Estimated by a model fitted to DFT

Formula, Method, Remark, Work of separation [J/m²]
tetragonal ZrAl3(101)/rhombohedral CuGaO2(01-12) stack, ML-predicted r2SCAN+rVV10, this method failed a lab check: work of separation, 1.5
cubic Ti3AlC(110)/rhombohedral LaSb5O12(10-14) stack, ML-predicted r2SCAN+rVV10, this method failed a lab check: work of separation, 5
cubic ErMg(110)/cubic Rb2S(110) stack, ML-predicted r2SCAN+rVV10, this method failed a lab check: work of separation, 0.9
orthorhombic AlGaN2(010) [wurtzite (10-10)]/monoclinic SnNb2O6(100) stack, ML-predicted r2SCAN+rVV10, -, 0.8
tetragonal Zr2Ni(110)/hexagonal ZrB2(0001) stack, ML-predicted r2SCAN+rVV10, -, 7.4
tetragonal TaO2(101)/cubic HfRu(110) stack, ML-predicted r2SCAN+rVV10, -, 2.6
fluorite-structured CaF2(111)/Re(0001) interface, ML-predicted r2SCAN+rVV10, this method failed a lab check: a work of adhesion's change between two substrates, 0.5
cubic CoGa(111)/cubic V3Sb(100) stack, ML-predicted r2SCAN+rVV10, -, 4.7